Estimates for ideal, clean interfaces

1. I4/mcm CuAl2(211) on F-43m HfPdSn(110): surrogate r2SCAN+rVV10 (remark: this method failed a lab check: work of separation) work of separation 2.66 J/m²
2. ScBO$_{3}$(10-14) on top of CaMgC$_{2}$O$_{6}$(10-14): surrogate r2SCAN+rVV10 work of separation 1.75 J/m²
3. ZrMo$_{2}$O$_{8}$(20-1) on top of trigonal La$_{2}$O$_{3}$(0001): surrogate r2SCAN+rVV10 work of separation 1.5 J/m²
4. HfN(110) covered by NiAl(110): surrogate r2SCAN+rVV10 (remark: this method has passed no lab check, and failed one on pairs that react) work of separation 3.05 J/m²
5. P213 ZrOS(100) on P42/nmc HfO2(001): surrogate r2SCAN+rVV10 work of separation 2.04 J/m²
6. LuMg(100) on top of Gd$_{2}$Ti$_{2}$O$_{7}$(100): surrogate r2SCAN+rVV10 (remark: this method failed a lab check: work of separation) work of separation 2.53 J/m²
7. PbI$_{2}$(0001) [4H polytype] on top of AgScO$_{2}$(01-12): surrogate r2SCAN+rVV10 work of separation 0.29 J/m²
8. anatase-type TiO$_{2}$(101) covered by Pb(001): surrogate r2SCAN+rVV10 (remark: this method failed a lab check: a work of adhesion's change between two substrates) work of separation 0.44 J/m²
9. KBr(110) covered by Ti(0001): surrogate r2SCAN+rVV10 (remark: this method failed a lab check: a work of adhesion's change between two substrates) work of separation 0.68 J/m²
10. hexagonal Co(0001) on top of PbS(111): surrogate r2SCAN+rVV10 (remark: this method failed a lab check: work of separation) work of separation 0.7 J/m²
11. Ni$_{3}$Se$_{2}$(01-12) on top of LaRh$_{2}$(100): surrogate r2SCAN+rVV10 work of separation 2.63 J/m²
12. Bi$_{2}$O$_{2}$Se(101) on top of BaZnOS(001): surrogate r2SCAN+rVV10 work of separation 0.5 J/m²
13. TaN-ended Ta$_{2}$N(10−11) covered by Bi(0001): surrogate r2SCAN+rVV10 (remark: this method has passed no lab check, and failed one on pairs that react) work of separation 1.32 J/m²
14. FeAl$_{3}$Si$_{2}$(001) on top of SrHg(100): surrogate r2SCAN+rVV10 work of separation 2.14 J/m²
15. NiMnSb(111) on top of Zr$_{5}$Te$_{6}$(11-20): surrogate r2SCAN+rVV10 work of separation 1.93 J/m²
16. Bi$_{4}$Ge$_{3}$O$_{12}$(100) on top of CaTe(100): surrogate r2SCAN+rVV10 work of separation 0.81 J/m²
17. ScAl$_{3}$(110) on top of PbZrO$_{3}$(100): surrogate r2SCAN+rVV10 (remark: this method failed a lab check: work of separation) work of separation 1.18 J/m²
18. fcc Co(111) on top of TaSi$_{2}$(10-10): surrogate r2SCAN+rVV10 work of separation 4.13 J/m²
19. MgF$_{2}$(101) covered by Pd(111): surrogate r2SCAN+rVV10 (remark: this method failed a lab check: a work of adhesion's change between two substrates) work of separation 0.61 J/m²
20. Cu$_{2}$HgGeS$_{4}$(001) on top of KZnF$_{3}$(100): surrogate r2SCAN+rVV10 work of separation 0.54 J/m²
21. SrHfO$_{3}$(001) covered by Co(0001): surrogate r2SCAN+rVV10 (remark: this method failed a lab check: a work of adhesion's change between two substrates) work of separation 1.55 J/m²
22. FeAl$_{3}$Si$_{2}$(100) on top of TiPtSn(100): surrogate r2SCAN+rVV10 (remark: this method failed a lab check: work of separation) work of separation 2.44 J/m²
23. Pbcn W2C(010) on Pnnm CrB4(100): surrogate r2SCAN+rVV10 work of separation 5.45 J/m²
24. TbTe(100) on top of IrSi(101): surrogate r2SCAN+rVV10 work of separation 1.81 J/m²